Machine-learning estimates, not calculations

Compound  Theory  Remark  Interfacial work of separation [J m-2]
LiGa(111) [Fd-3m] on a MgCu2(111) [Fd-3m] substrate  estimated r²SCAN+rVV10  -  1.9
P4/mbm Nb3B2(100) on Fm-3m PmPo(100)  estimated r²SCAN+rVV10  -  2.4
Co2B(101) [I4/mcm] on a RbYS2(0001) [R-3m] substrate  estimated r²SCAN+rVV10  this method failed a lab check: work of separation  0.3
LaTe(100) [Fm-3m] on a Na2HgO2(001) [I4/mmm] substrate  estimated r²SCAN+rVV10  this method failed a lab check: work of separation  1.7